TaCo₅NiB₃Rh₆W₅ (space group Pnma) was studied in ML-r²SCAN, where its elastic shear modulus equals 136 GPa.

Be₂TeSe (space group Pmc2₁) was studied in ML-r²SCAN, where its elastic shear modulus equals 47.8 GPa.

a-B₀.₅Te₀.₂₅Se₀.₂₅ was studied in ML-r²SCAN (remark: a learned potential made the glass), where its DC dielectric constant equals 11.0.

Within ML-r2SCAN+rVV10 with HSE06 band edges, GaS monolayer on a Pb(111) electrode (remark: this method failed a lab check) is found to have an n-SBH of 0.45 eV.

Within ML-HSE06, ZrMgCd (space group P6₃/mmc) is found to have an estimated bandgap of 0.00 eV.

Hf₃Sc/amorphous SiO₂ was studied in ML-r²SCAN (remark: a learned potential made the glass; this method failed a lab check), where its WF_eff equals 3.52 eV.

Zn9Ga2Ag3Au10 (space group P4/mmm) was studied in ML-r²SCAN, where its incompressibility equals 120 GPa.

Li2ZnSnSe4 (space group Pc) was studied in ML-vdW-DF3-opt2, where its estimated bandgap equals 1.48 eV.

Within an ML model of a dielectric-dependent hybrid with spin–orbit coupling, the Ag₀.₅Na₀.₅SbO₃–NaNbO₃ heterointerface grown on SrSnO₃(001) (remark: this method failed a lab check) is found to have a barrier height for holes going from Na₀.₅Ag₀.₅SbO₃ to NaNbO₃ of 0.44 eV.

Within ML-HSE06, W₄SnTe₄ (space group C2/m) is found to have an estimated bandgap of 0.00 eV.

bilayer TiOBr was studied in ML-r2SCAN+rVV10 (remark: this method failed a lab check), where its work of adhesion equals 0.232 J m-2.

K₂Ag₄Se₃ (space group C2/m) was studied in ML-r²SCAN, where its electron effective mass m* equals 0.180 mₑ.

Within ML-r2SCAN with HSE06 band edges, Nb replacing Zr in Sr₂ZrO₄ (space group Pbam) (remark: further charges may be stable) is found to have a (+1/0) donor level above the valence band of 3.87 eV.

Within ML-HSE06, a (213̄1) slab of bismuth chloride (BiCl₃) (space group R3̄) (from the bulk band edges) is found to have an ionization potential (IP) of 8.13 eV.

Within ML-r²SCAN, amorphous SiO₂/HfO₂ with a mixed-oxide dipole layer (75% W, 25% Zr) (remark: a learned potential made the glass; this method failed a lab check; the HfO2 is largely crystalline) is found to have a threshold voltage shift ΔVth of -0.177 V.

Within ML-HSE06, a-As₂₂Ge₁₃Sc₇Te₅₈ (remark: a learned potential made the glass) is found to have an estimated electronic gap not counting tail states of 1.42 eV.

Within an ML model of the study of adsorption in HSE06 (starting from r2SCAN+rVV10's structures), a (011̄8) slab of Na₁₂CaZn₃Au₆ (space group R3̄m) is found to have a HSE06 adsorption energy of CO of -0.44 eV.

Rh vacancy hopping in Ti₃Ru₂Rh (space group P4/mmm) (path: the easiest) was studied in ML-r2SCAN on a learned potential's paths, where its migration barrier equals 2.56 eV.

MnSbF₉ (space group P3̄) was studied in ML-r2SCAN+rVV10, where its elastic shear modulus equals 15.6 GPa.

Within ML-r2SCAN+rVV10, Cd2TeSe (space group P-4m2) is found to have an αV/3 at 300 K of 4.0 ppm/K.

Ba4AlBi8 (space group Pmm2) was studied in ML-r2SCAN+rVV10, where its formation enthalpy equals -0.68 eV/atom.

CuHgPO₄ (space group Cmm2) was studied in ML-r²SCAN, where its estimated bandgap equals 0.59 eV.

Within ML-r2SCAN with HSE06's shift, amorphous Lu5Te95 (remark: a learned potential made the glass; this method failed a lab check) is found to have an estimated Tauc-plot optical bandgap of 0.54 eV.

SrTaCdIn₄Ru₃ (space group Cmcm) was studied in ML-r²SCAN, where its incompressibility equals 93 GPa.